Approximate values from a learned model (not simulated directly)

ML-r2SCANh predicts that ordered Mg<sub>0.5</sub>Cd<sub>0.5</sub>Te (No. 160) has a static dielectric constant of 8.5.